Estimates from a network trained on simulations for real and hypothetical materials (not first-principles results)

1. GeC (germanium carbide) (space group P3m1, No. 156): ML-r2SCAN hole Frohlich coupling 0.166
2. Ca(OH)2 (calcium hydroxide) (space group Cmc21, No. 36): ML-r2SCAN+rVV10 gap slope with pressure 86 meV/GPa
3. Mg3Ge6O9N4 (space group P3, No. 143): ML-r2SCAN largest longitudinal g 31 mV m/N
4. ZnMnFe4O8 (space group R3m, No. 160): ML-r2SCAN+U hydrostatic bulk modulus 182 GPa
5. GdInSn2 (space group P4/nmm, No. 129): ML-r2SCAN Young's modulus 79 GPa
6. LaInSnGe (space group Pmmm, No. 47): ML-r2SCAN elastic constant (C11) 97 GPa
7. LiGaSe2 (space group I-42d): ML-r2SCAN bulk over shear modulus 2.06
8. Zn2NiAl3 (space group P63/mmc, No. 194): ML-r2SCAN absorption of a small sphere in water (700 to 1350 nm) 2.65 μm²/μm³
9. Mn2AlCoMo2Ru2 (space group Cm): ML-r2SCAN highest plasma frequency 2.71 eV
10. Cu2P2O7 (copper pyrophosphate) (space group C2/m, No. 12), T/K = 300: ML-r2SCAN median lifetime (heat carriers) 1.69 ps
11. TbSc3Mn3VSi5 (space group Cm, No. 8): ML-r2SCAN daylight through a 10 nm film 25.5 %
12. MgRh2Ir (space group Imm2, No. 44): ML-r2SCAN colour CIELAB (L*) 85.9